ML estimates for possibly hypothetical materials:

amorphous Al0.66Si0.28Hf0.06O1.15N0.34 by ML-r2SCAN+rVV10 (remark: a learned potential made the glass) -> formation energy -2.69 eV/atom
amorphous La57Si34N9 oxide by ML-r2SCAN+rVV10 (remark: a learned potential made the glass) -> formation energy -3.43 eV/atom
amorphous P0.56Si0.26Sc0.18O1.28N0.6 by ML-r2SCAN+rVV10 (remark: a learned potential made the glass) -> formation energy -2.22 eV/atom
amorphous Sn46Sb41Zn13 oxide by ML-r2SCAN+rVV10 (remark: a learned potential made the glass) -> formation energy -1.63 eV/atom